Surrogate-model predictions

With estimated r2SCAN+rVV10, we obtain for the La(111)–CuAl2-structured Ni$_2$B(101) interface (remark: this method has passed no lab check, and failed one on pairs that react) a separation work of 3.65 J/m².
Calculations on marcasite-type CuSe$_2$(101) on a perovskite Ti$_3$AlC(110) substrate with estimated r2SCAN+rVV10 yield an ideal work of separation (W$_{sep}$) of 4.41 J/m².
Calculations on Mg(0001) on ThO2(111) (fluorite structure) with estimated r2SCAN+rVV10 (remark: this method failed a lab check: a work of adhesion's change between two substrates) yield a separation work of 0.54 J/m².
Calculations on CrB-type TaB(001) on a fcc Au(111) substrate with estimated r2SCAN+rVV10 yield an ideal work of separation (W$_{sep}$) of 3.12 J/m².
Calculations on 1T'-MoTe$_2$(001) on a trigonal HfTe$_2$(0001) substrate with estimated r2SCAN+rVV10 yield an ideal work of separation (W$_{sep}$) of 0.28 J/m².
Calculations on Pm-3m Sc3InN(110) on F-43m BeSe(110) with estimated r2SCAN+rVV10 (remark: this method failed a lab check: work of separation) yield an ideal work of separation (W$_{sep}$) of 1.07 J/m².
Calculations on P41212 Ti5Si4(001) on Fm-3m Ni(111) with estimated r2SCAN+rVV10 yield an ideal work of separation (W$_{sep}$) of 3.91 J/m².
Calculations on tetragonal AlInAs$_2$(001) [zincblende (100)] on a zinc-blende ZnTe(100) substrate with estimated r2SCAN+rVV10 yield an ideal work of separation (W$_{sep}$) of 1.01 J/m².
Calculations on Fm-3m Al(111) on Fd-3m MgIn2S4(100) with estimated r2SCAN+rVV10 (remark: this method failed a lab check: work of separation) yield an ideal work of separation (W$_{sep}$) of 1.03 J/m².
With estimated r2SCAN+rVV10, we obtain for I4/mcm Hf2Si(101) on P-6m2 ZrTe(10-11) an ideal work of separation (W$_{sep}$) of 2.65 J/m².
With estimated r2SCAN+rVV10, we obtain for bcc Li(110) on a half-Heusler ThNiSn(100) substrate (remark: this method failed a lab check: work of separation) an ideal work of separation (W$_{sep}$) of 1.39 J/m².
Calculations on Fm-3m NdSb(100) on P42/nmc HfO2(001) with estimated r2SCAN+rVV10 (remark: this method failed a lab check: work of separation) yield an ideal work of separation (W$_{sep}$) of 0.87 J/m².